Approximate values from a learned model for materials that may not exist.

tetragonal Ti5RhPt4 (P4/mmm)
functional: ML-DFT (r2SCAN)
elastic constant C44: 101.0 GPa

SnSe(010) (Cmcm) covered by cubic Cu2O(110)
functional: ML-r2SCAN+rVV10
interfacial dipole: 0.39 eV

rhombohedral Sm2Pd3Ge (R-3m)
functional: ML-DFT (r2SCAN)
electronic DOS at the Fermi energy: 0.480 per eV per atom

HgGa2Se4 (I-4)
functional: ML-DFT (r2SCAN)
longitudinal d_max: 4.9 pC/N

Ca3Y2Bi3 (P-1)
functional: ML-r2SCAN+rVV10
reflectance at 633 nm: 37.4 %

In0.625Al0.375As0.6875Sb0.3125/Ge0.6875Si0.3125, pseudomorphic on Si0.25Ge0.75(001)
functional: ML-HSE06 + spin-orbit coupling
estimated band gap of the second layer: 0.91 eV

Sc2Cu3ZnGe4 (P-4m2)
functional: ML-DFT (r2SCAN)
density: 6.63 g/cm^3

LaPd2GaGe (P4/nmm)
functional: ML-DFT (r2SCAN)
reflectance at 550 nm: 52.2 %

tetragonal NiTiN2 (I-42d), temp. 300 K
functional: ML-DFT (r2SCAN)
percent of heat-carrying phonon scattering due to four-phonon processes: 5.8

tetragonal La7Mo14Pd11Au4 (P-4m2)
functional: ML-DFT (r2SCAN)
ħω_p (max): 2.90 eV

monoclinic Sr2CaMg4Ni2P6 (C2/m)
functional: ML-DFT (r2SCAN)
lattice vibrational free energy at 298 K: -3 meV per atom

orthorhombic Hf2RhC (Cmcm)
functional: ML-DFT (r2SCAN)
Im ε_inter at ħω = 0.5 eV: 35.9

orthorhombic Pb2TmNbO6 (Aem2)
functional: ML-hybrid DFT (HSE06)
remark: 4f levels left out
estimated E_g^dir: 3.76 eV

hexagonal SrAs(10-10) covered by rhombohedral SbI3(0001)
functional: ML-r2SCAN+rVV10
interfacial dipole: 1.52 eV

orthorhombic Ba2Sr3AlIn3Pt5 (Amm2)
functional: ML-DFT (r2SCAN)
reflectance trough wavelength: 447 nm

hexagonal SrAg2Ir3 (P6/mmm)
functional: ML-DFT (r2SCAN)
largest local spin moment inside an integration sphere: 0.38 Bohr magnetons